Task: estimate the ML-DFT (r2SCAN) result for cubic SbFeGa$_{3}$(111) (Pm$\bar{3}$m, No. 221).
Answer: work function φ 4.47 eV

Task: estimate the ML-r2SCAN with HSE06 band edges result for a vacant lithium site in rhombohedral TaLi$_{7}$O$_{6}$ (R3, No. 146) (remark: further charges may be stable).
Answer: (1-/0) charge transition level above the VBM 1.41 eV

Q: What does ML-DFT (r2SCAN) give for CsSc6Ni8N8Al8As2 (P4/mmm)?
A: The bulk elastic modulus is 105 GPa.

Task: estimate the ML-hybrid DFT (HSE06) result for cubic Mg$_{3}$AsN (Pm$\bar{3}$m, No. 221).
Answer: estimated bandgap 2.26 eV

Q: What does ML-DFT (r2SCAN) give for orthorhombic ordered Hg$_{0.5}$Zn$_{0.5}$Se (Pna2$_{1}$, No. 33)?
A: The bulk elastic modulus is 57 GPa.

Q: What does ML-DFT (r2SCAN) give for tetragonal Bi$_{2}$GdO$_{4}$I(113) (P4/mmm, No. 123)?
A: The ionisation energy is 5.64 eV.

Task: estimate the ML-hybrid DFT (HSE06) result for orthorhombic Cs$_{2}$AsO$_{3}$F (Pnma, No. 62).
Answer: optical permittivity ε$_{opt}$ 2.39

Q: What does ML-DFT (r2SCAN) give for rhombohedral AgPdRh$_{2}$Ba$_{6}$ (R3, No. 146)?
A: The formation energy per atom is -0.25 eV atom⁻¹.